Estimated by a model fitted to DFT

Calculations on K (110) on top of rock salt-type NaF (110) with ML-r2SCAN+rVV10 (remark: this method failed a lab check: a work of adhesion's change between two substrates) yield an interfacial cleavage energy of 0.44 J/m^2.
With ML-r2SCAN+rVV10, we obtain for I4/mmm Gd2BiO2(101) on P-6m2 WC(10-10) a work of separation (WoS) of 1.8 J/m^2.
Calculations on cubic KBr (100) with a tetragonal Ti5Si4 (001) overlayer with ML-r2SCAN+rVV10 (remark: this method failed a lab check: work of separation) yield a work of separation (WoS) of 0.88 J/m^2.
Calculations on tetragonal LaOBr (001) with a marcasite-type NiSb2 (101) overlayer with ML-r2SCAN+rVV10 (remark: this method failed a lab check: work of separation) yield a work of separation (WoS) of 0.23 J/m^2.
Calculations on tetragonal Y2BiO2 (103) with a tetragonal Ta2B (101) overlayer with ML-r2SCAN+rVV10 yield a work of separation (WoS) of 2.39 J/m^2.
Calculations on tetragonal Sn (110) with a bcc Mo (110) overlayer with ML-r2SCAN+rVV10 yield a work of separation (WoS) of 2.99 J/m^2.
With ML-r2SCAN+rVV10, we obtain for fcc Pt (110) with a cubic ZrRh3 (100) overlayer a work of separation (WoS) of 5.01 J/m^2.
With ML-r2SCAN+rVV10, we obtain for orthorhombic CsCuO (100) with a tetragonal HfO2 (001) overlayer a work of separation (WoS) of 1.05 J/m^2.
With ML-r2SCAN+rVV10, we obtain for Cu (001) on top of BaO-terminated cubic perovskite-type BaZrO3 (001) (remark: this method failed a lab check: a work of adhesion's change between two substrates) an interfacial cleavage energy of 0.81 J/m^2.
Calculations on hexagonal Ta3AlC2 (0001) with a cubic ScS (100) overlayer with ML-r2SCAN+rVV10 yield a work of separation (WoS) of 2.33 J/m^2.
With ML-r2SCAN+rVV10, we obtain for cubic LaTe (100) with a cubic VN (100) overlayer a work of separation (WoS) of 1.27 J/m^2.
Calculations on P42/mnm IrO2(100) on P4/mmm MnPd(110) with ML-r2SCAN+rVV10 yield a work of separation (WoS) of 3.33 J/m^2.
Calculations on Al (111) on top of FeSi-type RhSi (110) with ML-r2SCAN+rVV10 (remark: this method has passed no lab check, and failed one on pairs that react) yield an interfacial cleavage energy of 2.26 J/m^2.
With ML-r2SCAN+rVV10, we obtain for P63/mmc Os(10-10) on Fm-3m Au(111) a work of separation (WoS) of 3.19 J/m^2.
With ML-r2SCAN+rVV10, we obtain for F-43m LiAlSi(100) on P63/mmc LaSeF(10-10) a work of separation (WoS) of 1.14 J/m^2.
Calculations on monoclinic ScNbO4 (110) with a cubic Nb3Sn (110) overlayer with ML-r2SCAN+rVV10 (remark: this method failed a lab check: work of separation) yield a work of separation (WoS) of 2.12 J/m^2.
With ML-r2SCAN+rVV10, we obtain for Fm-3m VN(100) on P-43m Cu3NbSe4(100) (remark: this method failed a lab check: work of separation) a work of separation (WoS) of 1.02 J/m^2.
With ML-r2SCAN+rVV10, we obtain for hexagonal Co (10-10) with a trigonal Ni2In3 (10-10) overlayer a work of separation (WoS) of 2.86 J/m^2.
With ML-r2SCAN+rVV10, we obtain for tetragonal CdAs2 (100) with a tetragonal FePd (101) overlayer (remark: this method failed a lab check: work of separation) a work of separation (WoS) of 1.73 J/m^2.
Calculations on tetragonal GeO2 (110) with an antifluorite Na2Te (110) overlayer with ML-r2SCAN+rVV10 yield a work of separation (WoS) of 0.74 J/m^2.
Calculations on Sc (0001) on top of Co2Si-type Ni2Si (101) with ML-r2SCAN+rVV10 (remark: this method has passed no lab check, and failed one on pairs that react) yield an interfacial cleavage energy of 4.01 J/m^2.
Calculations on V(110) on ZnTiO3(0001) (ilmenite structure) with ML-r2SCAN+rVV10 (remark: this method failed a lab check: a work of adhesion's change between two substrates) yield an interfacial cleavage energy of 2.13 J/m^2.
Calculations on hexagonal TaSi2 (10-10) with a hcp Os (0001) overlayer with ML-r2SCAN+rVV10 yield a work of separation (WoS) of 4.14 J/m^2.
With ML-r2SCAN+rVV10, we obtain for cubic BaO (100) with a hexagonal NiSb (10-10) overlayer (remark: this method failed a lab check: work of separation) a work of separation (WoS) of 0.77 J/m^2.